Machine-learning estimates for known or invented materials (not calculations).

With ML-DFT-r2SCAN, we obtain for orthorhombic PbHfS<sub>3</sub> (Pnma, no. 62) an electron effective mass m* of 0.81 mₑ.

With ML-DFT-r2SCAN, we obtain for the (10-14) surface of rhombohedral Ca<sub>2</sub>(N<sub>3</sub>)Br (R-3m, no. 166) an ionization potential of 3.87 eV.

Calculations on Pm-3m Ca3SnO(100) on P21/c ZnAs2(010) with ML-r2SCAN+rVV10 (remark: this method failed a lab check) yield an interface separation energy of 1.06 J m⁻².

With ML-r2SCAN+rVV10, we obtain for amorphous ZnO–BaO (52 mol% ZnO, 48 mol% BaO) (remark: a learned potential made the glass) an energy of formation from the elements of -2.21 eV per atom.

Calculations on tetragonal Pr<sub>2</sub>VSbO<sub>8</sub> (I-4m2, no. 119) with ML-DFT-r2SCAN yield an electron effective mass m* of 1.55 mₑ.

Calculations on the (110) surface of monoclinic Ta<sub>4</sub>Nb<sub>3</sub>Zn<sub>6</sub>Cr<sub>3</sub>In<sub>3</sub> (P2/m, no. 10) with ML-DFT-r2SCAN yield a work function of 4.37 eV.

With ML-DFT-r2SCAN, we obtain for amorphous Mg51Si49 oxynitride with 7% N (remark: a learned potential made the glass) a form. energy of -2.78 eV per atom.

With ML-r2SCAN+rVV10, we obtain for Au (100) covered by ScSi (010), coincidence cell 3 (remark: this method failed a lab check) an interface separation energy of 2.66 J m⁻².